Estimated by a model fitted to DFT

crystal & symmetry & case & theory & remark & transition level above valence band (-6/-7) [eV] \\
\hline
HfO2 & Pca21 & Li_Hf-Ta_Hf complex & ML-predicted HSE06 & shallow levels aren't counted & 5.91 \\